compound & space group & case & theory & remark & result \\
\hline
LiCu2SbTe4 & I-42m & - & ML-r²SCAN & - & rigidity modulus 15.0 GPa \\
P63/mmc Mg(0001) on R-3m GaGeTe(0001) & - & - & ML-r2SCAN+rVV10 with HSE06 band edges & this method failed a lab check & n-type SBH 0.17 eV \\
AuSb2Xe2F12 & P-1 & - & ML-HSE06 & - & estimated energy band gap 2.43 eV \\
cubic SrSe & Fm$\bar{3}$m & N incorporated on the Se sublattice & ML-r2SCAN+rVV10 with HSE06 band edges & further charges may be stable & (+/0) CTL above the VBM 0.60 eV \\
Ba7PbBe4Ti7O26 & Cm & - & ML-r²SCAN & - & CBM effective mass 2.18 m0 \\
monoclinic Ru$_4$SiB (010) surface & C2/c & - & ML-RPBE & - & DFT-RPBE adsorption energy E$_{ads}$ of Cl -1.07 eV \\
41.2B$_2$O$_3$·52.9SiO$_2$·5.9Al$_2$O$_3$ glass & - & - & ML-r²SCAN & a learned potential made the glass & low-frequency dielectric constant 3.71 \\
triclinic BaSr$_6$Sb$_2$O$_{15}$ & P$\bar{1}$ & - & ML-r²SCAN & - & formation energy -2.34 eV atom⁻¹ \\